Estimates, from a fitted model

For each compound: ML-estimated ΔH_f [eV/atom]; ML-estimated atomic volume [Å³]
NpO: -2.76 14.94
ThBi4: -0.42 31.8
Pu5Pb3: -0.55 28.5
CaUO4: -3.44 13.30
NpZn13: -0.16 15.78
U2GeH4O10 (Fddd, No. 70): -2.24 12.84
K2UF8: -3.36 16.57
UTl2N4: -0.26 17.69
PuY6O11: -3.90 14.61
NpAg9F19: -1.69 14.71
UPtS4: -1.01 20.6
U0.2Zr0.8Br3.1: -1.63 31.7
EuInPoPtAu: -0.76 24.3
UIn: -0.17 25.5
Ag2U7O22 (Pbam, No. 55): -2.96 14.84
AmO9Cl3: -0.71 14.94